Estimated by a model fitted to DFT

monoclinic HfO2, beryllium substituting for hafnium next to interstitial chromium | surrogate HSE06 | binding energy of the pair in charge state -1 1.89 eV
4H-SiC, Si monovacancy paired with Pt occupying one Si site at nearest-neighbour distance | ML-estimated HSE06 | binding energy (attraction positive) for Pt_Si(0) + v_Si(-1) → Pt_Si–v_Si(-1) 1.01 eV